Machine-learning estimates for materials that may not exist:

[ML-r2SCAN+rVV10] FeSe2(101) deposited on Ba2ZnO3(001), fit 2 (remark: this method failed a lab check): work of separation = 0.81 J/m2
[ML-r2SCAN+rVV10] hexagonal CdS(11-20) deposited on Ca4As2O(001) (remark: this method failed a lab check): work of separation = 0.83 J/m2
[ML-r2SCAN+rVV10] δ-NbN(100) deposited on tetragonal MoO2(001) (remark: this method failed a lab check): work of separation = 2.34 J/m2
[ML-r2SCAN+rVV10] In(110) deposited on Sr2GeSe4(010) (remark: this method failed a lab check): work of separation = 0.50 J/m2
[ML-r2SCAN+rVV10] LaOBr(001) deposited on orthorhombic MgGeAs2(100) (remark: this method failed a lab check): work of separation = 0.29 J/m2
[ML-r2SCAN+rVV10] KHoS2(0001) deposited on rhombohedral LaAlO3(11-20), fit 2 (remark: this method failed a lab check): work of separation = 0.30 J/m2
[ML-r2SCAN+rVV10] ZnSnO3(11-20) deposited on KNbO3(010) (remark: this method failed a lab check): work of separation = 2.39 J/m2
[ML-r2SCAN+rVV10] LaGaO3(001) deposited on Bi2Al4O9(001) (remark: this method failed a lab check): work of separation = 0.89 J/m2
[ML-r2SCAN+rVV10] NbRu(101) deposited on WSi2(001) (remark: this method failed a lab check): work of separation = 4.48 J/m2
[ML-r2SCAN+rVV10] In(101) deposited on YPt2(111), fit 2 (remark: this method failed a lab check): work of separation = 2.55 J/m2
[ML-r2SCAN+rVV10] Fe3Al(111) deposited on BeO2H2(001) (remark: this method failed a lab check): work of separation = 1.08 J/m2
[ML-r2SCAN+rVV10] P-3m1 BaMg2Bi2(0001) on I4/mmm ZrAl3(001) (remark: this method failed a lab check): work of separation = 1.43 J/m2
[ML-r2SCAN+rVV10] Mo2B(101) deposited on Zr2N2S(10-10) (remark: this method failed a lab check): work of separation = 2.43 J/m2
[ML-r2SCAN+rVV10] RbYS2(0001) deposited on Ag2BaSnSe4(010) (remark: this method failed a lab check): work of separation = 0.22 J/m2
[ML-r2SCAN+rVV10] HfS2(0001) deposited on Cu3VS4(110), fit 2 (remark: this method failed a lab check): work of separation = 0.45 J/m2
[ML-r2SCAN+rVV10] Pt(111) deposited on GeS(001) (remark: this method failed a lab check): work of separation = 1.85 J/m2